Surrogate-model predictions

bcc Cr(100)/monoclinic Bi2O3(010)
functional: ML-predicted r2SCAN+rVV10
remark: this method failed a lab check: work of separation
ideal work of separation: 1.29 J/m²

P6/mmm YCo5(11-21) on P-3m1 MgI2(0001)
functional: ML-predicted r2SCAN+rVV10
remark: this method failed a lab check: work of separation
ideal work of separation: 0.49 J/m²

R32 Ni3S2(10-11) on I41/amd Sn(101)
functional: ML-predicted r2SCAN+rVV10
ideal work of separation: 1.08 J/m²

P6/mmm YB2(10-11) on R-3m YOF(01-12)
functional: ML-predicted r2SCAN+rVV10
remark: this method failed a lab check: work of separation
ideal work of separation: 1.17 J/m²

Pnma CaH2(100) on Pmc21 AlInN2(110) [wurtzite (10-10)]
functional: ML-predicted r2SCAN+rVV10
ideal work of separation: 1.56 J/m²

interface between Bi(0001) and W5Si3(101)
functional: ML-predicted r2SCAN+rVV10
remark: this method has passed no lab check, and failed one on pairs that react
ideal work of separation: 1.47 J/m²

cubic LaMg2(100)/δ-NbN(100)
functional: ML-predicted r2SCAN+rVV10
ideal work of separation: 2.09 J/m²

orthorhombic Cu3Sn(100)/β-PbF2(111)
functional: ML-predicted r2SCAN+rVV10
remark: this method failed a lab check: work of separation
ideal work of separation: 0.47 J/m²

Cmcm CaTi2O4(001) on Pm-3m YAg(110)
functional: ML-predicted r2SCAN+rVV10
ideal work of separation: 1.87 J/m²

bcc Ta(110)/fcc Pd(111)
functional: ML-predicted r2SCAN+rVV10
ideal work of separation: 5.5 J/m²

L10 MnPt(001)/emplectite BiCuS2(001)
functional: ML-predicted r2SCAN+rVV10
remark: this method failed a lab check: work of separation
ideal work of separation: 2.31 J/m²

Fm-3m TbTe(100) on I-42d AgGaSe2(101)
functional: ML-predicted r2SCAN+rVV10
remark: this method failed a lab check: work of separation
ideal work of separation: 0.95 J/m²

fcc Pd(100)/orthorhombic Y4C5(010)
functional: ML-predicted r2SCAN+rVV10
ideal work of separation: 3.69 J/m²

cubic DyH2(110)/fcc Pt(111)
functional: ML-predicted r2SCAN+rVV10
ideal work of separation: 3.43 J/m²

cubic AlP(110)/cubic SnTe(110)
functional: ML-predicted r2SCAN+rVV10
ideal work of separation: 0.47 J/m²

monoclinic ZnWO4(110)/tetragonal GeO2(100)
functional: ML-predicted r2SCAN+rVV10
ideal work of separation: 0.83 J/m²

perovskite GdScO3(100)/cubic LaN(100)
functional: ML-predicted r2SCAN+rVV10
ideal work of separation: 1.01 J/m²

CaCu5-type ThIr5(10-10)/L21 Co2FeAl(111)
functional: ML-predicted r2SCAN+rVV10
ideal work of separation: 4.67 J/m²

tetragonal Zr2Ni(101)/C15 YNi2(100)
functional: ML-predicted r2SCAN+rVV10
ideal work of separation: 3.6 J/m²

monoclinic MoO2(100)/trigonal PtSe2(0001)
functional: ML-predicted r2SCAN+rVV10
ideal work of separation: 0.48 J/m²

orthorhombic BaAg2(011)/trigonal Mg3Nb6O11(10-10)
functional: ML-predicted r2SCAN+rVV10
remark: this method failed a lab check: work of separation
ideal work of separation: 1.24 J/m²

A15 Nb3Au(100)/tetragonal TiGa3(112)
functional: ML-predicted r2SCAN+rVV10
ideal work of separation: 3.49 J/m²

interface between La(001) and W2C(101)
functional: ML-predicted r2SCAN+rVV10
remark: this method has passed no lab check, and failed one on pairs that react
ideal work of separation: 3.29 J/m²

P63/mmc Mg(0001) on Pnnm Zr2Se(010)
functional: ML-predicted r2SCAN+rVV10
ideal work of separation: 1.61 J/m²

fcc Co(110)/cubic Cs2TeCl6(111)
functional: ML-predicted r2SCAN+rVV10
remark: this method failed a lab check: work of separation
ideal work of separation: 1.06 J/m²

tetragonal Bi2O2Te(103)/cubic KCl(110)
functional: ML-predicted r2SCAN+rVV10
ideal work of separation: 0.35 J/m²

hexagonal Mo2GaC(0001)/cubic LaB6(111)
functional: ML-predicted r2SCAN+rVV10
ideal work of separation: 4.22 J/m²

cubic LaMg(111)/rhombohedral KPrTe2(0001)
functional: ML-predicted r2SCAN+rVV10
remark: this method failed a lab check: work of separation
ideal work of separation: 0.55 J/m²

tetragonal AgLaOS(001)/antiperovskite Na3OCl(100)
functional: ML-predicted r2SCAN+rVV10
ideal work of separation: 1.17 J/m²

fcc Pd(100)/cubic Nb3Ge(100)
functional: ML-predicted r2SCAN+rVV10
ideal work of separation: 5.16 J/m²

interface between Cu3Au(111) and Mo5Si3(101)
functional: ML-predicted r2SCAN+rVV10
remark: this method has passed no lab check, and failed one on pairs that react
ideal work of separation: 3.27 J/m²

orthorhombic Mo2C(010)/monoclinic Ni3Sn4(100)
functional: ML-predicted r2SCAN+rVV10
ideal work of separation: 3.66 J/m²